Machine-learning estimates, not calculations

At the ML-estimated r²SCAN+rVV10 level, tetragonal CuAl2(101) on top of tetragonal Ta2Si(101) shows a work of separation per unit area of 3.94 J/m2. According to ML-estimated r²SCAN+rVV10, cubic ZrIr3(100) on top of trigonal SrGeTeO6(11-20) (remark: this method failed a lab check: work of separation) has a work of separation per unit area of 2.84 J/m2. According to ML-estimated r²SCAN+rVV10, Pm-3m Ni3Ge(111) on P42/mnm MoO2(101) has a work of separation per unit area of 1.96 J/m2. At the ML-estimated r²SCAN+rVV10 level, cubic Ca3BiN(110) on top of fluorite ThO2(110) shows a work of separation per unit area of 1.57 J/m2. According to ML-estimated r²SCAN+rVV10, cubic AcH2(111) on top of cubic LaPb3(111) has a work of separation per unit area of 1.31 J/m2. At the ML-estimated r²SCAN+rVV10 level, orthorhombic SrSn(010) on top of cubic ScF3(110) (remark: this method failed a lab check: work of separation) shows a work of separation per unit area of 0.62 J/m2. At the ML-estimated r²SCAN+rVV10 level, P4132 Mo3Al2C(100) on Fm-3m NaBr(100) (remark: this method failed a lab check: work of separation) shows a work of separation per unit area of 0.6 J/m2. At the ML-estimated r²SCAN+rVV10 level, Tl(0001) on YB2(10−11) (aluminium diboride structure) (remark: this method has passed no lab check, and failed one on pairs that react) shows an interface separation energy of 1.47 J/m2.